Machine-learning estimates, not calculations

compound	symmetry	system	functional	remark	result
corundum (Al₂O₃)	-	Liᵢ-Ti_Al	surrogate HSE06	shallow levels aren't counted	(0/-2) level relative to the valence band maximum 7.86 eV
Si	-	Liᵢ-Sb_Si	ML-estimated HSE06	shallow levels aren't counted	(+2/0) level relative to the valence band maximum 0.99 eV
3C-SiC	F-43m	C on Si's site next to Sn on C's site	ML-predicted HSE06	shallow levels aren't counted	(+1/0) level relative to the valence band maximum 0.97 eV
GaN	-	Crᵢ-Be_Ga	ML-predicted HSE06	shallow levels aren't counted	(+2/+1) level relative to the valence band maximum 1.15 eV
beta-Ga₂O₃	-	Si_Ga-Re_Ga	ML-HSE06	shallow levels aren't counted	(+2/+1) level relative to the valence band maximum 3.27 eV
beta-Si₃N₄	P6₃/m	Si_N-La_Si	estimated HSE06	shallow levels aren't counted	(+1/0) level relative to the valence band maximum 2.23 eV
wurtzite AlN	P63mc	Br on N's site next to Ge on Al's site	ML-estimated HSE06	shallow levels aren't counted	(+1/-1) level relative to the valence band maximum 4.82 eV
HfZrO₄	Pc	Liᵢ-As_Hf, alloy in an ordered configuration	surrogate HSE06	shallow levels aren't counted	(+2/0) level relative to the valence band maximum 3.27 eV